Crystal & Space group & Functional & Bulk elastic modulus [GPa] \\
\hline
SrAu$_4$Sb & F-43m, cubic & ML-GGA-PBEsol & 104 \\